These calculated values have been blurred a little, so none is exact

When a Si-on-N antisite complexed with a Si-on-N antisite in β-N4Si3 is calculated with approximate HSE06 (remark: Si_N–Si_N(-4) may not be converged; some electrons of Si_N–Si_N(-4) may be the host's own), the pairing energy for (Si_N–Si_N)[4−] from Si_N[1−] + Si_N[1−] + 2 e⁻ (isolated defects minus complex) is 1.06 eV.
When substitutional S complexed with substitutional S in diamond-cubic Ge is calculated with approximate HSE06, the pairing energy for (S_Ge–S_Ge)[2+] from S_Ge[1+] + S_Ge[1+] (isolated defects minus complex) is 1.85 eV.
We ran approximate r²SCAN on Zn_i migration in monoclinic O2Zr (neutral) and found that its barrier to migration along, but not necessarily only along, [0 1 0] is 2.87 eV.
We ran approximate HSE06 on Fe on Ga's site next to Hf on Ga's site in beta-Ga2O3 (C2/m) and found that its pairing energy for neutral pair from neutral constituents (isolated defects minus complex) is 0.98 eV.
When substitutional N complexed with interstitial H in diamond cubic Si (Fd-3m, No. 227) is calculated with approximate HSE06, the pairing energy for neutral pair from neutral constituents (isolated defects minus complex) is 2.91 eV.
When Ag on the Zn site complexed with Al on the Zn site in B4 OZn is calculated with approximate HSE06, the donor level (1+/0) above Ev is 0.96 eV.
When Mg on the Al site complexed with interstitial H in alpha-Al2O3 is calculated with approximate HSE06, the pairing energy for (Mg_Al–H_i)[2−] from Mg_Al[1−] + H_i[1−] (isolated defects minus complex) is -0.01 eV.
When S on the O site complexed with an O monovacancy in monoclinic HfO2 (P2_1/c, No. 14) is calculated with approximate HSE06 (remark: a level of S_O–v_O may be missing), the double donor level (2+/1+) above Ev is 3.95 eV.
When Hf on the In site complexed with a Ga monovacancy in GaInO4Zn (P2/m, No. 10) (ordered alloy phase) is calculated with approximate HSE06 (remark: Hf_In–v_Ga(+2) can rearrange into a lower defect; the host may rearrange around Hf_In–v_Ga(+2); the host may rearrange around Hf_In–v_Ga(+1); Hf_In–v_Ga can rearrange into a lower defect), the double donor level (2+/1+) above Ev is 0.63 eV.
When N on B's site next to N on B's site in h-BN (P63/mmc) is calculated with approximate HSE06, the pairing energy for (N_B–N_B)[2+] from N_B[1+] + N_B[1+] (isolated defects minus complex) is -1.27 eV.
When Be on the Ga site complexed with F on the N site in wurtzite GaN is calculated with approximate HSE06, the pairing energy for (Be_Ga–F_N)[1−] from Be_Ga[1−] + F_N[0] (isolated defects minus complex) is 0.75 eV.
We ran approximate HSE06 on Si on the In site complexed with an In monovacancy in ZB InP (remark: Si_In–v_In can rearrange into a lower defect) and found that its double acceptor level (1−/2−) above Ev is 0.22 eV.
When Mn_i migration in bulk 2H-S2W (+2 charge state, unpaired electrons: 5) is calculated with approximate r²SCAN, the 2D migration barrier in the (0 0 1) plane is 0.95 eV.
When Al on La's site next to Y on La's site in hexagonal La2O3 (P-3m1) is calculated with approximate HSE06, the acceptor level (0/1−) above Ev is 5.02 eV.
When Si on the Hf site in HfO4Zr (Pc, No. 7) (ordered alloy phase) is calculated with approximate HSE06, the donor level (1+/0) above Ev is 1.23 eV.
When a Si monovacancy complexed with interstitial O in zincblende GeSi (F-43m, No. 216) (ordered alloy phase) is calculated with approximate HSE06 (remark: v_Si–O_i(0) can rearrange into a lower defect), the pairing energy for neutral pair from neutral constituents (isolated defects minus complex) is 0.86 eV.